Predictions of a model fitted to DFT for possibly hypothetical materials

compound & space group & case & theory & remark & result \\
\hline
Mn3Co2Pb10S15 & P-1 & - & ML-DFT-HSE06 & - & estimated E$_{gap}$ 1.4 eV \\
AlCrO$_3$ & #155 & (01$\bar{1}$2) surface plane, from the bulk band edges & ML-DFT-HSE06 & - & ionization energy 7.1 eV \\
LiSr4Al3P6 & C2/m & - & ML-DFT-r2SCAN & - & shear modulus of elasticity 36 GPa \\
Ge3Rh2Se6S & P63/m & - & ML-r²SCAN+rVV10 & - & electron effective mass 0.5 m_e \\
amorphous germanium-silicon-sulfur (46 at.% Ge, 7 at.% Si and 47 at.% S) & - & - & ML-r²SCAN+rVV10 & a learned potential made the glass & ΔE$_{form}$ -0.2 eV per atom \\
CuZrVS4 & Imma, No. 74 & (211) surface plane & ML-r²SCAN+rVV10 & - & work function Φ 5.2 eV \\
MoGaN$_3$ & #15 & neutral missing N atom (VN), N-rich chemical potentials & ML-DFT-r2SCAN & - & E$_f$ 1.6 eV \\
Sn$_6$PdSc$_2$ & #29 & - & ML-DFT-r2SCAN & - & bulk modulus B$_0$ 71 GPa \\